ML-estimated melting temperature T_m [W$_2$CF$_8$] = 593 kelvins

ML-estimated melting temperature T_m [Ba$_5$Os$_2$O$_9$] = 2057 kelvins